Estimates from a network trained on simulations (not simulated directly)

compound & symmetry & theory & result \\
\hline
SrP$_2$O$_6$ & #15 & ML-HSE06 hybrid DFT & estimated band-gap energy (incl. SOC) 7.48 eV \\
Ta(110)/Ga$_2$O$_3$(0001) (corundum structure) & - & ML-r2SCAN+rVV10 & equilibrium interfacial distance d$_0$ 1.78 Å \\